Throughout this document, values are a machine-learned model's estimates of what the named functional would produce, not calculations or measurements. Some random noise has been added.

With ML-predicted DFT-r2SCAN, the solute segregation energy (energy with the dopant at its preferred interface site less that with it in the semiconductor) for the Pt2Si/Si(111) interface with the P_Si substitutional defect (remark: an idealized interface) is -0.7 eV.
The ML-predicted DFT-r2SCAN value of the solute segregation energy (energy with the dopant at its preferred interface site less that with it in the semiconductor) for the F_i defect at the plane of contact between Ru and Si(111) (remark: an idealized interface) is -1.1 eV.
When one Mo atom in an interstitial position at the buried interface of VPt-covered SiGe(110) (remark: an idealized interface) is treated with ML-predicted DFT-r2SCAN, the segregation energy (final minus initial energy as the dopant leaves the semiconductor interior for the best interface site) is -2.2 eV.
If you need the solute segregation energy (energy with the dopant at its preferred interface site less that with it in the semiconductor) for a single Zr interstitial where TiNi2Ga meets Si(111) (remark: an idealized interface), ML-predicted DFT-r2SCAN gives about -1.73 eV.
The ML-predicted DFT-r2SCAN value of the segregation energy (negative when the best interface site is more stable than a site inside the semiconductor) for Be on a host lattice site at the junction of a-Ga0.9Al0.1O1.5 and Si(001) (remark: an idealized interface; a learned potential made the glass) is -0.4 eV.
For a system consisting of a single Hf interstitial at the interface of RhSi on SiGe(001) (remark: an idealized interface), the ML-predicted DFT-r2SCAN interfacial segregation energy (energy at the preferred interface site, taking the semiconductor interior as zero) is -3.17 eV.
